# Approximate values from a learned model for possibly hypothetical materials (not simulated directly)

ML-r²SCAN with HSE06's shift predicts that amorphous Si56Al33Y11 oxynitride with 22% N (remark: a learned potential made the glass; this method failed a lab check) has an estimated Tauc gap of 5.39 eV.